Estimates, from a fitted model

Columns: ML-estimated formation enthalpy [eV/atom]; ML-estimated mean atomic volume [Å³/atom]
ThCo2O5 -2.32, 11.67
PuIr3 -0.54, 16.90
PuGa6 -0.32, 19.24
U2GeH4O10 -2.24, 12.77
UPb2 -0.15, 28.0
CaThN2 -1.66, 16.84
UCo2Sn -0.32, 16.17
PuF2 -3.80, 15.49
Th5Pb3 -0.49, 30.7
NpHg -0.25, 24.2
Al2U -0.31, 19.94
Ba3UTi6WO21 -3.23, 13.34
HoUAsCl2O6 -2.65, 17.26
NpIr3 -0.54, 16.78
Ba2PuTe4 -1.70, 37.3
Th2Pt -0.87, 26.9
BaUSnTe4S -1.10, 32.7
Th3Tl5 -0.29, 27.6
KHf2Np2S8 -1.86, 23.7
Th2Sn -0.56, 30.6